Surrogate-model predictions

ML-estimated HSE06 hybrid DFT gives potassium on the hafnium site complexed with lutetium on the hafnium site in monoclinic hafnium dioxide [P2_1/c] a binding energy E_b (> 0 is attractive) for neutral defects of 1.02 eV. surrogate HSE06 hybrid DFT predicts that vanadium (V, which isn't a vacancy) on Si's site next to vanadium (V, which isn't a vacancy) on Si's site in 4H-SiC [P63mc] has a binding energy E_b (> 0 is attractive) for (vanadium_Si-vanadium_Si)^{•} from vanadium_Si^{×} + vanadium_Si^{•} of 0.33 eV. estimated r2SCAN meta-GGA gives interstitial tin (Sn_i) diffusion in tetragonal zirconium oxide [P4_2/nmc] (tetragonal, +2 charge state) a migration barrier of 1.75 eV. estimated HSE06 hybrid DFT predicts that phosphorus on a lattice site complexed with tellurium on a lattice site in alpha-germanium has a binding energy E_b (> 0 is attractive) for neutral defects of 0.33 eV. estimated HSE06 hybrid DFT gives La on Ga's site next to interstitial Be in wurtzite GaN [P63mc] a binding energy E_b (> 0 is attractive) for (La_Ga-Be_i)^{×} from La_Ga^{×} + Be_i^{••} + 2 e⁻ of 0.44 eV. ML-predicted HSE06 hybrid DFT predicts that Be on Ge's site next to interstitial Mn in zinc-blende SiGe [F-43m] (an ordered alloy) (remark: shallow levels aren't counted) has an acceptor level (0/-1) above E_v of 0.86 eV. estimated HSE06 hybrid DFT gives carbon on the nitrogen site complexed with iron on the aluminum site in wurtzite aluminium nitride (remark: shallow levels aren't counted) a donor level (+1/0) below E_c of 4.9 eV. ML-HSE06 hybrid DFT predicts that the germanium–vacancy pair in diamond cubic elemental silicon [Fd-3m] has a binding energy E_b (> 0 is attractive) for Fermi energy at the conduction band edge of 0.39 eV. estimated HSE06 hybrid DFT predicts that iron on the aluminum site complexed with an aluminum monovacancy in corundum (aluminium oxide) has a binding energy E_b (> 0 is attractive) for neutral defects of 1.02 eV. estimated HSE06 hybrid DFT gives a carbon vacancy complexed with a lithium interstitial defect in cubic diamond (carbon) (remark: shallow levels aren't counted) a double acceptor level (-1/-2) below E_c of 0.43 eV. estimated HSE06 hybrid DFT predicts that Mn migration by the interstitial mechanism in GeO2 [P3121] (α-quartz, charge +1) has a migration barrier of 0.28 eV. ML-HSE06 hybrid DFT predicts that germanium on the titanium site complexed with niobium on the titanium site in anatase titania has a binding energy E_b (> 0 is attractive) for neutral defects of 0.02 eV.